Estimated by a model fitted to DFT

formula; symmetry; system; functional; remark; result
2H-MoS2; P63/mmc; Mg on Mo's site next to Sc on Mo's site; estimated HSE06; shallow levels aren't counted; ε(-2/-3) − Ev 1.36 eV
monoclinic hafnium oxide; P21/c, no. 14; vacancy–silicon complex (Vac_O–Si_O); estimated HSE06; shallow levels aren't counted; ε(-2/-3) − Ev 5.66 eV
B4 zinc oxide; -; manganese–lithium complex (Mn_i–Li_i); ML-HSE06; shallow levels aren't counted; ε(+2/+1) − Ev 1.66 eV
m-zirconia; -; tin–sulfur complex (Sn_Zr–S_O); ML-HSE06; shallow levels aren't counted; ε(+4/+2) − Ev 1.48 eV
θ-alumina; -; carbon–phosphorus complex (C_i–P_Al); surrogate HSE06; shallow levels aren't counted; ε(+2/+1) − Ev 3.16 eV